Crystal; Symmetry; Functional; Remark; Lower limit of lattice thermal conductivity [W/mK]
La2SrSe4; Cmcm, No. 63; ML-r2SCAN+rVV10; -; 0.438
Ni2TaBaO7; P2/c, No. 13; ML-r2SCAN+U; -; 1.22
Pt3Ni3Al6Zr; Cmmm, No. 65; ML-DFT (r2SCAN); probably metallic, and in good metals electrons carry most of the heat; 1.04
In4PtCa5; P4/mmm, No. 123; ML-DFT (r2SCAN); probably metallic, and in good metals electrons carry most of the heat; 0.474
Sc10Ge3Te3; P-62m, No. 189; ML-DFT (r2SCAN); probably metallic, and in good metals electrons carry most of the heat; 0.85
Ru5Zr2B2P; P4/mbm, No. 127; ML-DFT (r2SCAN); probably metallic, and in good metals electrons carry most of the heat; 1.45
AuSb; P-62m, No. 189; ML-r2SCAN+rVV10; probably metallic, and in good metals electrons carry most of the heat; 0.386
Rh4MgCa2Ge3; P-4m2, No. 115; ML-DFT (r2SCAN); probably metallic, and in good metals electrons carry most of the heat; 0.799
NiMoTa6; Amm2, No. 38; ML-DFT (r2SCAN); probably metallic, and in good metals electrons carry most of the heat; 0.772
YVPaO6; Cc; ML-r2SCAN+U; -; 1.27
AuNiPdZr; I-4m2, No. 119; ML-DFT (r2SCAN); probably metallic, and in good metals electrons carry most of the heat; 0.86
Cu4MgCa2Ge3; P-4m2, No. 115; ML-DFT (r2SCAN); probably metallic, and in good metals electrons carry most of the heat; 0.824
Sc2Rh4GaSi; Amm2; ML-DFT (r2SCAN); probably metallic, and in good metals electrons carry most of the heat; 1.02
PdCo; Pm-3m, No. 221; ML-DFT (r2SCAN); probably metallic, and in good metals electrons carry most of the heat; 1.03
Mn3Ni7Ge2; I4/mmm; ML-DFT (r2SCAN); probably metallic, and in good metals electrons carry most of the heat; 1.25
Mn8O10Cl3; P1, No. 1; ML-r2SCAN+U; -; 1.14
La6As3TeSe2; C2/m, No. 12; ML-r2SCAN+rVV10; probably metallic, and in good metals electrons carry most of the heat; 0.552
AlZn6Sr12; Im-3, No. 204; ML-DFT (r2SCAN); probably metallic, and in good metals electrons carry most of the heat; 0.328
Hg2Sr; Imma, No. 74; ML-DFT (r2SCAN); probably metallic, and in good metals electrons carry most of the heat; 0.291
Sc3PdCa4; P4mm, No. 99; ML-DFT (r2SCAN); probably metallic, and in good metals electrons carry most of the heat; 0.534
Al2GaPd3; P4/mmm, No. 123; ML-DFT (r2SCAN); probably metallic, and in good metals electrons carry most of the heat; 0.94
AlAgSc2; P4/mmm, No. 123; ML-DFT (r2SCAN); probably metallic, and in good metals electrons carry most of the heat; 0.86
FeThAs5; I41/a, No. 88; ML-DFT (r2SCAN); -; 0.745
PbGa2Se3S2; Cmc21, No. 36; ML-r2SCAN+rVV10; -; 0.401
Co3Ga3ZnV2Li; R3m, No. 160; ML-DFT (r2SCAN); probably metallic, and in good metals electrons carry most of the heat; 1.23
RuSr2BaO5; Immm, No. 71; ML-DFT (r2SCAN); probably metallic, and in good metals electrons carry most of the heat; 1.09
Pd11Mg; Immm, No. 71; ML-DFT (r2SCAN); probably metallic, and in good metals electrons carry most of the heat; 0.831
InNbRh2; Fm-3m, No. 225; ML-DFT (r2SCAN); probably metallic, and in good metals electrons carry most of the heat; 0.696
Pd5GeP; P4/mmm, No. 123; ML-DFT (r2SCAN); probably metallic, and in good metals electrons carry most of the heat; 0.85
Cs5Ba6Si4P9; Pnma; ML-r2SCAN+rVV10; -; 0.422
WZnPbSrO6; I-4, No. 82; ML-DFT (r2SCAN); -; 0.95
Ba6GeBIr2Au5; Pm, No. 6; ML-DFT (r2SCAN); probably metallic, and in good metals electrons carry most of the heat; 0.311